Calculated results with some random noise added

| formula | symmetry | system | method | remark | result |
|---|---|---|---|---|---|
| HZO (HfZrO4) | #7 | (N_O–N_O) defect complex, ordered arrangement of the alloy atoms | approximate hybrid DFT (HSE06) | - | transition level below conduction band (+2/+1) 3.36 eV |
| quartz (silica) | #154 | (N_O–Mg_Si) defect complex | approximate hybrid DFT (HSE06) | Mg_Si–N_O can rearrange into a lower defect | transition level below conduction band (0/-1) 4.48 eV |
| wurtzite gallium nitride | #186 | (C_N–Al_Ga) defect complex | approximate hybrid DFT (HSE06) | - | transition level below conduction band (+3/0) 3.53 eV |